Estimates, from a fitted model

Columns: ML-estimated thermal conductivity κ [W/(m K)]; ML-estimated formation energy [eV/at.]; ML-estimated Debye temperature [K]; ML-estimated indentation hardness [gigapascals]
HgTaSe$_3$ (R-3, #148) | 0.75 -0.61 160 1.8
CoSn$_3$ (Im-3, #204) | 13.9 -0.11 270 3.4
Co8.62Fe0.38S8 | 7.9 -0.50 420 4.7
Au$_3$SnP$_7$ | 3.07 -0.13 300 5.4
As$_8$Co$_7$S$_{19}$ | 3.00 -0.35 260 2.0
LiIn(MoSe4)2 | 1.49 -0.53 180 1.9
KAlMoSe$_3$S | 1.41 -1.0 190 2.1
Mn$_{0.1}$Hf$_{0.9}$CoSb | 7.0 -0.65 340 7.7